Properties predicted by machine learning for materials that may not exist:

We ran ML-r2SCAN on RhAu2Zn6 [C2/m] and found that its density of states at the Fermi energy including spin-orbit interaction is 0.247 per eV per atom.
We ran ML-r2SCAN on Ba5Pb3Br [F-43m] and found that its density of states at the Fermi energy including spin-orbit interaction is 0.66 per eV per atom.
We ran ML-r2SCAN on BaAg11Al [C2/m] and found that its density of states at the Fermi energy including spin-orbit interaction is 0.293 per eV per atom.
We ran ML-r²SCAN+rVV10 on Nb3SbS8 [R-3m] and found that its density of states at the Fermi energy including spin-orbit interaction is 0.441 per eV per atom.